Learned estimates of DFT results for known or invented materials (not calculations).

Crystal & Symmetry & System & Theory & Remark & Result \\
\hline
MgRh2Bi2 & Pmmn & - & ML-r2SCAN & - & estimated bandgap 0.0 eV \\
Nd2GeB2O8 & Pbcn & (111) surface, from the bulk band edges & ML-r2SCAN & 4f levels left out & E_vac − E_VBM 6.8 eV \\
amorphous Ge34Ga19S47 & - & - & ML-r2SCAN+D3 & a learned potential made the glass & formation energy E_f -0.3 eV atom⁻¹ \\
GeB3O6 & Pa-3 & H(i) center & ML-r2SCAN with HSE06 band edges & further charges may be stable & (0/1+) donor level above the valence band 3.6 eV \\